ML-r2SCAN+rVV10 with HSE06 band edges gives I on S's site in CsDyS4 (P4/nbm) (in the growth that favours it most) (remark: further charges may be stable) a formation energy ΔEf with the Fermi level at the center of the bandgap of 2.43 eV.
an ML model of the study of a defect (r2SCAN, against HSE06's band edges) gives a S vacancy in Be₄S₅Zn (P2₁, monoclinic) (remark: further charges may be stable) a defect formation energy for a midgap Fermi level, minimized over the allowed atomic chemical potentials of 2.25 eV.
ML-r2SCAN with HSE06 band edges predicts that a N dopant on an O site in scandia (C2/m, monoclinic) (at the chemical potential limit most favorable to the defect) (remark: further charges may be stable) has a formation energy ΔEf with the Fermi level at the center of the bandgap of 1.36 eV.
an ML model of the study of a defect (r2SCAN+rVV10, against HSE06's band edges) predicts that the Pt interstitial in As₆BiHf₃Li₈Tl (C2/c, monoclinic) (remark: further charges may be stable) has a defect formation energy for a midgap Fermi level, minimized over the allowed atomic chemical potentials of 1.75 eV.
an ML model of the study of a defect (r2SCAN, against HSE06's band edges) gives an O interstitial in indium vanadate (I4₁/a, tetragonal) (remark: further charges may be stable) a defect formation energy for a midgap Fermi level, minimized over the allowed atomic chemical potentials of 3.18 eV.
ML-r2SCAN+rVV10 with HSE06 band edges predicts that a Nb dopant on a W site in MoS₄W (P3̄m1, trigonal) (at the chemical potential limit most favorable to the defect) (remark: further charges may be stable) has a formation energy ΔEf with the Fermi level at the center of the bandgap of -0.42 eV.
ML-r2SCAN with HSE06 band edges predicts that interstitial O in Fe2Pt4O11 (R-3c) (in the growth that favours it most) (remark: further charges may be stable) has a formation energy ΔEf with the Fermi level at the center of the bandgap of 2.86 eV.
ML-r2SCAN+rVV10 with HSE06 band edges gives a Te dopant on a Sb site in copper antimony diselenide (Pnma, orthorhombic) (at the chemical potential limit most favorable to the defect) (remark: further charges may be stable) a formation energy ΔEf with the Fermi level at the center of the bandgap of 0.93 eV.
ML-r2SCAN with HSE06 band edges gives a vanadium dopant on a N site in AuN₄₀Si₂₉ (P1, triclinic) (at the chemical potential limit most favorable to the defect) (remark: further charges may be stable) a formation energy ΔEf with the Fermi level at the center of the bandgap of 5.36 eV.
ML-r2SCAN with HSE06 band edges gives a Sn dopant on a Ga site in gallium nitride (F4̄3m, cubic) (at the chemical potential limit most favorable to the defect) (remark: further charges may be stable) a formation energy ΔEf with the Fermi level at the center of the bandgap of 1.28 eV.
ML-r2SCAN+rVV10 with HSE06 band edges predicts that a Cd vacancy in Cd₂SeTe (I4̄2d, tetragonal) (at the chemical potential limit most favorable to the defect) (remark: further charges may be stable) has a formation energy ΔEf with the Fermi level at the center of the bandgap of 1.61 eV.
ML-r2SCAN with HSE06 band edges predicts that a Ti dopant on a Sn site in O₆SnSrTe (P312, trigonal) (at the chemical potential limit most favorable to the defect) (remark: further charges may be stable) has a formation energy ΔEf with the Fermi level at the center of the bandgap of 0.25 eV.
ML-r2SCAN with HSE06 band edges predicts that a Te vacancy in LaRbS₇SeTe₂ (Amm2, orthorhombic) (at the chemical potential limit most favorable to the defect) (remark: further charges may be stable) has a formation energy ΔEf with the Fermi level at the center of the bandgap of 0.60 eV.
ML-r2SCAN with HSE06 band edges predicts that a B interstitial in B₂BaSe₆ (Cmce, orthorhombic) (at the chemical potential limit most favorable to the defect) (remark: further charges may be stable) has a formation energy ΔEf with the Fermi level at the center of the bandgap of 2.27 eV.
ML-r2SCAN with HSE06 band edges gives an O dopant on a P site in Al₃BP₄ (P4̄3m, cubic) (at the chemical potential limit most favorable to the defect) (remark: further charges may be stable) a formation energy ΔEf with the Fermi level at the center of the bandgap of 2.44 eV.
an ML model of the study of a defect (r2SCAN+rVV10, against HSE06's band edges) predicts that Mn on Sc's site in CaCuScS3 (Cmcm) (remark: further charges may be stable) has a defect formation energy for a midgap Fermi level, minimized over the allowed atomic chemical potentials of 0.12 eV.
ML-r2SCAN with HSE06 band edges predicts that a Cs dopant on a Ba site in Ba₃CuS₇Sn (C2/m, monoclinic) (at the chemical potential limit most favorable to the defect) (remark: further charges may be stable) has a formation energy ΔEf with the Fermi level at the center of the bandgap of 0.62 eV.
an ML model of the study of a defect (r2SCAN, against HSE06's band edges, with one trapped carrier's self-interaction removed) gives Mn on Mg's site in MgZnTe2 (I-42d) (remark: further charges may be stable) a defect formation energy for a midgap Fermi level, minimized over the allowed atomic chemical potentials of -0.07 eV.
ML-r2SCAN with HSE06 band edges gives a Si dopant on a Ga site in orthorhombic silver thiogallate (at the chemical potential limit most favorable to the defect) (remark: further charges may be stable) a formation energy ΔEf with the Fermi level at the center of the bandgap of 0.28 eV.
ML-r2SCAN with HSE06 band edges gives a Sn vacancy in O₅SiSnZn (Pnma, orthorhombic) (at the chemical potential limit most favorable to the defect) (remark: further charges may be stable) a formation energy ΔEf with the Fermi level at the center of the bandgap of 6.67 eV.
ML-r2SCAN with HSE06 band edges predicts that Na on Ca's site in BaCaO2 (Pnma) (in the growth that favours it most) (remark: further charges may be stable) has a formation energy ΔEf with the Fermi level at the center of the bandgap of -0.79 eV.
ML-r2SCAN with HSE06 band edges predicts that Mg on Cu's site in Cu2CdSiS4 (Pmn21) (in the growth that favours it most) (remark: further charges may be stable) has a formation energy ΔEf with the Fermi level at the center of the bandgap of 0.84 eV.
ML-r2SCAN with HSE06 band edges gives Si on Sb's site in ZnSb2O6 (C2/m) (in the growth that favours it most) (remark: further charges may be stable) a formation energy ΔEf with the Fermi level at the center of the bandgap of 2.53 eV.
ML-r2SCAN with HSE06 band edges predicts that C on Sb's site in K2EuMgSb2 (Pmc21) (in the growth that favours it most) (remark: further charges may be stable) has a formation energy ΔEf with the Fermi level at the center of the bandgap of 3.17 eV.
an ML model of the study of a defect (r2SCAN, against HSE06's band edges, with one trapped carrier's self-interaction removed) predicts that interstitial H in Ti3SnO8 (P2) (remark: further charges may be stable) has a defect formation energy for a midgap Fermi level, minimized over the allowed atomic chemical potentials of -0.56 eV.
ML-r2SCAN+rVV10 with HSE06 band edges predicts that a vanadium dopant on a Sn site in PbSnTe₂ (R3m, rhombohedral) (at the chemical potential limit most favorable to the defect) (remark: further charges may be stable) has a formation energy ΔEf with the Fermi level at the center of the bandgap of 0.65 eV.
an ML model of the study of a defect (r2SCAN+rVV10, against HSE06's band edges) gives the H interstitial in DyKTe₂ (R3̄m, rhombohedral) (remark: further charges may be stable) a defect formation energy for a midgap Fermi level, minimized over the allowed atomic chemical potentials of 1.90 eV.
an ML model of the study of a defect (r2SCAN, against HSE06's band edges) predicts that the Ga interstitial in AlAsGeO₆ (P1, triclinic) (remark: further charges may be stable) has a defect formation energy for a midgap Fermi level, minimized over the allowed atomic chemical potentials of 2.74 eV.
ML-r2SCAN with HSE06 band edges gives the H interstitial in AgAs₂Ga₃Se₂ (P4̄m2, tetragonal) (at the chemical potential limit most favorable to the defect) (remark: further charges may be stable) a formation energy ΔEf with the Fermi level at the center of the bandgap of 1.52 eV.
ML-r2SCAN with HSE06 band edges gives Sr vacancy in SrZn3(CO3)4 (R32) (in the growth that favours it most) (remark: further charges may be stable) a formation energy ΔEf with the Fermi level at the center of the bandgap of -0.42 eV.
an ML model of the study of a defect (r2SCAN+rVV10, against HSE06's band edges) predicts that the H interstitial in Br₂₅NaTc₁₂ (P1̄, triclinic) (remark: further charges may be stable) has a defect formation energy for a midgap Fermi level, minimized over the allowed atomic chemical potentials of 1.14 eV.
ML-r2SCAN with HSE06 band edges gives a Co dopant on a Ga site in AsGaO₃ (R3m, rhombohedral) (at the chemical potential limit most favorable to the defect) (remark: further charges may be stable) a formation energy ΔEf with the Fermi level at the center of the bandgap of 0.51 eV.